Wherever a method is named below, the value is a machine-learned estimate of what it would give, not a calculation or measurement. Some random noise has been added.

ML-predicted r2SCAN | the Be-on-Si substitution at the interface between YSi (CrB type) and SiGe(110) (remark: an idealized interface) | interface segregation energy (referenced to the dopant inside the semiconductor, negative if the best interface site attracts it) | about -0.76 eV
In the ML-predicted HSE06 description of Mo on the Si sublattice directly beside Ti at an interstitial site in Si, the pairing energy (isolated neutral defects minus neutral pair, positive if bound) is 2.14 eV.
With ML-predicted HSE06, the complex binding energy (sum of the two neutral formation energies minus that of the neutral pair) for the Hf_i defect paired with one W atom in an interstitial position at nearest-neighbour distance in hafnon, HfSiO4 is 2.03 eV.
We report the ML-predicted HSE06 binding energy (drop in energy from two distant neutral defects to one neutral pair) for Si (Fd-3m) with Mg at a site normally held by Si sitting right next to interstitial Pd as 2.23 eV.
For Cu(001) deposited over F at an areal density of 5.8 nm^-2 on SnO2(110) (rutile structure) (remark: this method failed a lab check: a work of adhesion's change between two substrates), the work of separation after relaxation expected from ML-predicted r2SCAN+rVV10 is about 1.92 J/m2.
With exchange and correlation described by ML-predicted r2SCAN, the best-site segregation energy (interface minus semiconductor interior) for the Nb_i defect at the buried interface of Pd3B-covered Si(001) (remark: an idealized interface) is -2.19 eV.
The interfacial segregation energy (energy at the preferred interface site, taking the semiconductor interior as zero) that ML-predicted r2SCAN assigns to Sn substituting for Si at the interface between Pt (fcc) and Si(001) (remark: an idealized interface) is -0.48 eV.
Here the binding energy (separated minus paired, all defects neutral) for an extra H atom between lattice sites and Br on the Si sublattice on neighbouring sites in SiGe, ordered as zinc blende (the real alloy is random) is given by ML-predicted HSE06 as 1.82 eV.
Going by ML-predicted HSE06, the neutral complex binding energy for silicon containing Sc on the Si sublattice and a single Sc atom replacing Si as nearest neighbours should be 2.55 eV.
Property: pairwise binding energy; system: one As atom in place of a host O atom paired with the Cu_i defect at nearest-neighbour distance in MgO (remark: all defects neutral); ML-predicted HSE06 value: about 5.42 eV.
For reference, the ML-predicted HSE06 pair binding energy for an extra C atom between lattice sites and an interstitial vanadium atom in adjacent positions in the 3C-SiC lattice (remark: all defects neutral) is 2.2 eV.
We consider SiGe, ordered as zinc blende (the real alloy is random) containing Na on the Ge sublattice and substitutional Au on the Si site as nearest neighbours, for which the ML-predicted HSE06 pair binding strength (energy by which the neutral pair lies below its separate neutral constituents) is 1.6 eV.
Modelling the nearest-neighbour pair of a single Ta atom replacing W and an adsorbed Ag atom in monolayer WS2 with ML-predicted HSE06, one finds that the pair stabilization energy (energy saved by combining two neutral defects into a neutral complex) is 1.9 eV.
Evaluating the binding energy for the Zn-on-Ge substitution in the first coordination shell of substitutional Sn on the Ge site in germanium (remark: all defects neutral) with ML-predicted HSE06 gives 0.0 eV.
With the ML-predicted HSE06 functional, the pairwise binding energy for a complex of C occupying one B site and Sb on the As sublattice at nearest-neighbour separation in BAs (F-43m) (remark: all defects neutral) works out to about 0.8 eV.
Note that the ML-predicted r2SCAN segregation energy for an interstitial Ru atom at an interface site in the NiSi2 (fluorite type)/Si(110) stack (remark: an idealized interface) is about -1.7 eV.
